Crystal & Symmetry & System & Method & Result \\
\hline
Na3Cd2SbO6 & C2/m & temperature: 300 & ML-DFT-r2SCAN & mean lattice thermal conductivity with one isotope of each element at 300 K by the Boltzmann equation in r2SCAN 4 W/(m K) \\
Sc$_{2}$Ti$_{2}$TeAuO$_{8}$ & P1 & at 300 K & ML-DFT-r2SCAN & isotopically pure lattice thermal conductivity 3 W/(m K) \\
lanthanum indium oxide & Ibca & at 300 K & ML-DFT-r2SCAN & isotopically pure lattice thermal conductivity 5 W/(m K) \\
Ca$_{4}$Br$_{7}$ClO$_{15}$ & R$\bar{3}$m & at 300 K & ML-r2SCAN+rVV10 & isotopically pure lattice thermal conductivity 1.5 W/(m K) \\
InBe$_{2}$AgS$_{4}$ & Pmn2$_{1}$ & temperature: 300 & ML-DFT-r2SCAN & mean lattice thermal conductivity with one isotope of each element at 300 K by the Boltzmann equation in r2SCAN 4 W/(m K) \\
rubidium hexafluorogermanate & P4$_{2}$/mnm & at 300 K & ML-DFT-r2SCAN & isotopically pure lattice thermal conductivity 0.9 W/(m K) \\
Na2LiUSe4 & Fmmm & at 300 K & ML-DFT-r2SCAN & isotopically pure lattice thermal conductivity 1.5 W/(m K) \\
lithium tetrathioantimonate & I$\bar{4}$2m & at 300 K & ML-r2SCAN+rVV10 & isotopically pure lattice thermal conductivity 6 W/(m K) \\
SmHfZr$_{4}$GeTaO$_{16}$ & P222$_{1}$ & temperature: 300 & ML-DFT-r2SCAN & mean lattice thermal conductivity with one isotope of each element at 300 K by the Boltzmann equation in r2SCAN 1.6 W/(m K) \\
CaSnGe2S4 & P1 & temperature: 300 & ML-r2SCAN+rVV10 & mean lattice thermal conductivity with one isotope of each element at 300 K by the Boltzmann equation in r2SCAN 1.3 W/(m K) \\
GaZn$_{2}$AgSe$_{4}$ & Pm & at 300 K & ML-DFT-r2SCAN & isotopically pure lattice thermal conductivity 1.7 W/(m K) \\
SnCa$_{3}$I$_{2}$ & C2/c & - & ML-r2SCAN+rVV10 & mean lattice thermal conductivity with one isotope of each element at 300 K by the Boltzmann equation in r2SCAN 1.0 W/(m K) \\
Rh$_{5}$Al$_{6}$Sc$_{9}$O$_{30}$ & P3m1 & temperature: 300 & ML-DFT-r2SCAN & mean lattice thermal conductivity with one isotope of each element at 300 K by the Boltzmann equation in r2SCAN 13 W/(m K) \\
YCsO$_{2}$ & Cm & - & ML-DFT-r2SCAN & mean lattice thermal conductivity with one isotope of each element at 300 K by the Boltzmann equation in r2SCAN 4 W/(m K) \\
Sn$_{15}$MoGe$_{16}$Si$_{31}$Br & P1 & at 300 K & ML-DFT-r2SCAN & isotopically pure lattice thermal conductivity 10 W/(m K) \\
CaMnO$_{12}$P$_4$ & C2/c, #15 & T/K = 300 & ML-r2SCAN+U & isotopically pure lattice thermal conductivity 1.1 W/(m K) \\